Estimated by a model fitted to DFT

[surrogate r2SCAN+rVV10] Sr (101̄0) on top of ScTe (101̄0): work of separation (WoS) = 0.83 J/m2
[surrogate r2SCAN+rVV10] ZrTe (101̄1) on top of CrB₄ (001): work of separation (WoS) = 3 J/m2
[surrogate r2SCAN+rVV10] YbIn (100) on top of LiCl (100) (remark: this method failed a lab check: work of separation): work of separation (WoS) = 0.58 J/m2
[surrogate r2SCAN+rVV10] Sr₃Sn₂O₇ (100) on top of VFeSb (100): work of separation (WoS) = 1.62 J/m2